Machine-learning estimates, not calculations

A complex of a substitutional bismuth dopant and a substitutional magnesium dopant (Bi_C–Mg_C) in cubic diamond (carbon) was studied in estimated HSE06, where its binding energy E_b (neutral defects, energy cost of separating the pair) equals 6.17 eV.

A complex of an iron dopant on an aluminum site and an oxygen vacancy defect (Fe_Al–Vac_O) in alpha-alumina (R-3c, no. 167) was studied in ML-predicted HSE06 (remark: shallow levels aren't counted), where its charge-state transition level (2+/1+) referenced to the VBM equals 2.54 eV.

A complex of a silver dopant on a hafnium site and a rhenium dopant on a hafnium site (Ag_Hf–Re_Hf) in hafnium oxide (HfO2) (Pca21, no. 29) was studied in ML-HSE06 (remark: shallow levels aren't counted), where its charge-state transition level (3+/2+) referenced to the VBM equals 0.43 eV.

Within ML-predicted r²SCAN, interstitial strontium diffusion in zinc oxide (ZnO) (2+ charge state) is found to have a migration barrier of 0.81 eV.

A complex of a sodium interstitial defect and an oxygen self-interstitial (Na_i–O_i) in bixbyite indium oxide (Ia-3, no. 206) was studied in estimated HSE06, where its binding energy E_b ((Na_i–O_i)^{•} from Na_i^{•} + O_i^{×}, energy cost of separating the pair) equals 0.28 eV.

A complex of a cadmium dopant on a boron site and a scandium dopant on a boron site (Cd_B–Sc_B) in hexagonal boron nitride was studied in ML-estimated HSE06, where its binding energy E_b (n-type limit, E_F = E_c, energy cost of separating the pair) equals -0.14 eV.

Within estimated HSE06, B on Zr's site next to F on O's site in monoclinic ZrO2 (P21/c) (remark: shallow levels aren't counted) is found to have a charge-state transition level (2+/1+) referenced to the VBM of 0.57 eV.

Interstitial Cr next to interstitial Na in 4H-SiC (P63mc) was studied in ML-HSE06, where its binding energy E_b ((Cr_i–Na_i)^{•} from Cr_i^{×} + Na_i^{•}, energy cost of separating the pair) equals 0.51 eV.

Within ML-estimated HSE06, a complex of an aluminum dopant on a silicon site and a lithium dopant on a silicon site (Al_Si–Li_Si) in beta-silicon nitride (P63/m, no. 176) (remark: shallow levels aren't counted) is found to have a charge-state transition level (3−/4−) under the CBM of 2.29 eV.

Within surrogate HSE06, a complex of a substitutional arsenic dopant and a cobalt interstitial defect (As_Si–Co_i) in silicon (Si) is found to have a binding energy E_b (neutral defects, energy cost of separating the pair) of 0.22 eV.

C on La's site next to Y on La's site in hexagonal La2O3 (P-3m1) was studied in ML-HSE06, where its binding energy E_b ((C_La–Y_La)^{•} from C_La^{•} + Y_La^{×}, energy cost of separating the pair) equals 0.38 eV.

Within ML-predicted HSE06, a complex of a bromine dopant on a nitrogen site and a nitrogen vacancy defect (Br_N–Vac_N) in gallium nitride (GaN) is found to have a binding energy E_b ((Br_N–Vac_N)^{×} from Br_N^{×} + Vac_N^{×}, energy cost of separating the pair) of 1.29 eV.

Within surrogate HSE06, C on O's site next to Si on Hf's site in HfSiO4 (I41/amd) (remark: shallow levels aren't counted) is found to have a charge-state transition level (3−/4−) referenced to the VBM of 6.43 eV.

Within ML-estimated r²SCAN, interstitial boron diffusion in gallium oxide (Ga2O3) (C2/m, no. 12) (β-phase, 1+ charge state) is found to have a migration barrier of 1.36 eV.

Within ML-r²SCAN, interstitial fluorine diffusion in cuprous oxide (Cu2O) (Pn-3m, no. 224) (cuprite, 1+ charge state) is found to have a migration barrier of 1.04 eV.

A complex of a substitutional arsenic dopant and a substitutional vanadium dopant in germanium (Ge) was studied in ML-predicted HSE06, where its binding energy E_b (neutral defects, energy cost of separating the pair) equals 1.43 eV.

Within surrogate HSE06, a complex of a silicon dopant on an oxygen site and an yttrium dopant on a lanthanum site (Si_O–Y_La) in rhombohedral lanthanum aluminate is found to have a binding energy E_b ((Si_O–Y_La)′ from Si_O′ + Y_La^{×}, energy cost of separating the pair) of 0.28 eV.

A complex of a potassium dopant on a germanium site and a chlorine interstitial defect (K_Ge–Cl_i) in tetragonal germanium dioxide was studied in estimated HSE06, where its binding energy E_b ((K_Ge–Cl_i)′ from K_Ge′′ + Cl_i^{•}, energy cost of separating the pair) equals 2.04 eV.

Within ML-HSE06, a complex of a manganese dopant on an aluminum site and a silicon dopant on an aluminum site (Mn_Al–Si_Al) in aluminum nitride (AlN) is found to have a binding energy E_b (p-type limit, E_F = E_v, energy cost of separating the pair) of -1.09 eV.

A complex of a nitrogen dopant on a tellurium site and a beryllium interstitial defect (N_Te–Be_i) in zinc telluride (ZnTe) was studied in ML-estimated HSE06, where its binding energy E_b ((N_Te–Be_i)^{•} from N_Te′ + Be_i^{••}, energy cost of separating the pair) equals 1.54 eV.

Within ML-predicted HSE06, a complex of a lanthanum dopant on a gallium site and a nickel interstitial defect (La_Ga–Ni_i) in gallium arsenide (GaAs) is found to have a binding energy E_b (neutral defects, energy cost of separating the pair) of 0.19 eV.

A complex of an oxygen dopant on an antimony site and a hydrogen interstitial defect (O_Sb–H_i) in gallium antimonide (GaSb) was studied in estimated HSE06 (remark: shallow levels aren't counted), where its charge-state transition level (2+/0) referenced to the VBM equals 0.06 eV.

Within ML-predicted HSE06, a complex of a fluorine dopant on an oxygen site and a beryllium interstitial defect (F_O–Be_i) in rutile titanium dioxide (P42/mnm, no. 136) is found to have a binding energy E_b ((F_O–Be_i)^{•} from F_O^{×} + Be_i^{•}, energy cost of separating the pair) of 0.02 eV.

Se migration by the vacancy mechanism in SrTiO3 (I4/mcm) (tetragonal, on O's site, paired with a vacancy of O, charge 0) was studied in estimated r²SCAN, where its migration barrier equals 2.28 eV.